1. Li$_2$CsAsO$_4$ in R-3m, rhombohedral: ML-r2SCAN meta-GGA highest polar longitudinal frequency 893 cm-1
2. CaLiTi$_2$ in I4/mmm, tetragonal: ML-r2SCAN meta-GGA rms Fermi velocity 2.25 ×10⁵ m/s
3. PbSiTeO$_6$ in P-6c2, hexagonal: ML-r2SCAN shifted to the HSE06 gap birefringence at 589 nm 0.0195
4. NiCu5Al2 in P4/mmm: ML-r2SCAN meta-GGA cohesive energy with spin-orbit coupling 4.15 eV/atom
5. In$_5$Cr in P321, trigonal: ML-r2SCAN meta-GGA resistivity times mean free path along worst axis 27.4 ×10⁻¹⁶ Ω m²
6. Rh$_3$LiK$_2$F$_{12}$ in R-3m, rhombohedral: ML-r2SCAN+SOC conduction spin splitting 0.0 meV
7. In$_{0.0625}$Ga$_{0.9375}$As$_{0.8125}$P$_{0.1875}$/Zn$_x$Cd$_{1-x}$Se (x = 0.875) heterojunction, pseudomorphic on ZnSe(110): ML-HSE06+SOC estimated first layer's gap 1.36 eV
8. SnHfLu$_2$ in P2$_1$/m, monoclinic: ML-r2SCAN meta-GGA unscreened plasma energy of free electrons 2.25 eV
9. CoZrF$_6$ (cobalt hexafluorozirconate) in R-3, rhombohedral: ML-r2SCAN+U shifted to the HSE06 gap Abbe number 66
10. GaTaO4 in P2/c, interstitial O, in the growth that favours it most: ML-r2SCAN with HSE06 band edges (remark: further charges may be stable) formation energy with Fermi level at valence band top (charge +2) 1.44 eV
11. Ta$_4$Mn$_2$B$_2$Os$_5$Ru$_5$C$_2$ in P4/mbm, tetragonal: ML-r2SCAN meta-GGA largest atomic moment 3.31 μB
12. In$_2$Cr$_3$BaSi$_2$Ge in P3m1, trigonal: ML-r2SCAN meta-GGA reflectance (450 nm) 47.6 %
13. CuSiO$_3$ (copper metasilicate) in P2$_1$/c, monoclinic, at 300 K: ML-r2SCAN meta-GGA median lifetime (heat carriers) 10.3 ps
14. Ra$_2$TeSO$_6$ in P3, trigonal: ML-r2SCAN meta-GGA cohesive energy with spin-orbit coupling 4.63 eV/atom
15. KPS2 in Pbcm: ML-HSE06 hybrid DFT birefringence 0.350
16. HfSnC in Pmmn, orthorhombic: ML-r2SCAN meta-GGA absorption of a small sphere in water (700 to 1350 nm) 5.19 μm²/μm³